# A fitted model's guesses for materials that may not exist (not simulated directly)

When Cs1 Fr1 S1 in Pmmn, #59 is calculated with ML-rev-vdW-DF2, the volume is 43.7 Å^3/atom.